The (100) surface of NiN (Fm-3m) was studied in ML-RPBE, where its adsorption energy of CO by RPBE equals -0.5 eV.

Within ML-r2SCAN, the (001) surface of K2Au3 (Immm) is found to have an adsorption energy of NH3 by r2SCAN of -0.4 eV.

Within an ML model of the study of adsorption in HSE06 (starting from r²SCAN's structures), the (13-1) surface of La3Be7SiPt11 (C2) is found to have an adsorption energy of H by HSE06 of -0.7 eV.

The (001) surface of InSn4Ni5 (I4/mmm) was studied in ML-RPBE, where its adsorption energy of H by RPBE equals 0.0 eV.